amorphous Ti64Si22Ta14 oxide was studied in ML-r2SCAN with HSE06's shift (remark: a learned potential made the glass; this method failed a lab check), where its estimated Tauc gap equals 4.2 eV.

Within ML-r2SCAN+rVV10, a-In19P7Te74 (remark: a learned potential made the glass) is found to have an E of 22 GPa.

Within ML-r2SCAN+U+rVV10, IrSbNb2 (P-3m1) is found to have an E_form of -0.3 eV/atom.

Within ML-r2SCAN+D3, amorphous Sb18Ge18Se55Te9 (remark: a learned potential made the glass) is found to have an energy of formation per atom of -0.2 eV/atom.

a WIr3/4H-SiC(0001) Schottky contact was studied in ML-DFT-r2SCAN, where its areal energy density of the interface equals 1.0 J/m^2.

Within ML-DFT-r2SCAN, La2SiO5 (Pnma) is found to have a static k value of 18.

a-Ge2Si28Sb9Se61 was studied in an ML model of a learned potential, where its dens. equals 3.5 g/cm³.

the Ir(111)–1L SnSe interface was studied in ML-r2SCAN+rVV10, where its work per unit area to rigidly separate the interface equals 1.8 J/m^2.

the Bi(0001)–1L GaS interface was studied in ML-r2SCAN+rVV10, where its work per unit area to rigidly separate the interface equals 0.2 J/m^2.

CuAu(101) on GeO2(110) (rutile structure) was studied in ML-r2SCAN+rVV10 (remark: this method failed a lab check), where its W_sep equals 1.0 J/m^2.

GaBO3 (Cc) was studied in ML-DFT-r2SCAN, where its high-frequency dielectric constant ε∞ equals 2.8.

A neutral N vacancy in NaLiGeN2 (C2) (N-rich) was studied in ML-DFT-r2SCAN, where its ΔEf equals 2.6 eV.